La$_3$MgIn$_{12}$ (space group P$\bar{4}$2c) / ML-r2SCAN meta-GGA / unscreened plasma frequency 4.3 eV
Ba$_2$RhPt$_3$Sn$_4$ (space group P$\bar{4}$m2) / ML-r2SCAN meta-GGA / unscreened plasma frequency 4.0 eV
Sc$_2$MoRh$_5$B$_2$ (space group P4/mbm) / ML-r2SCAN meta-GGA / unscreened plasma frequency 3.4 eV
CaAl$_5$Si$_3$Pt$_4$Rh (space group P3m1) / ML-r2SCAN meta-GGA / unscreened plasma frequency 4.9 eV
Ta$_3$NiAg$_2$Au$_6$ (space group Cmmm) / ML-r2SCAN meta-GGA / unscreened plasma frequency 4.2 eV
MgZr$_2$Zn$_2$ (space group Cmmm) / ML-r2SCAN meta-GGA / unscreened plasma frequency 3.5 eV
Pd$_8$Sc$_2$Ge (space group C2/m) / ML-r2SCAN meta-GGA / unscreened plasma frequency 3.7 eV
CuAu$_2$Zn$_3$ (space group P4/mmm) / ML-r2SCAN meta-GGA / unscreened plasma frequency 8.8 eV
NaHf$_4$C$_{18}$S$_8$ (space group P3m1) / ML-r²SCAN+rVV10 / unscreened plasma frequency 2.9 eV
Bi4AuTe7 (space group Aem2) / ML-r²SCAN+rVV10 / unscreened plasma frequency 1.9 eV
Ca$_2$Ir$_2$Ge (space group Immm) / ML-r2SCAN meta-GGA / unscreened plasma frequency 4.4 eV
SrNp$_4$O$_5$F (space group P4/mmm) / ML-r2SCAN meta-GGA / unscreened plasma frequency 2.0 eV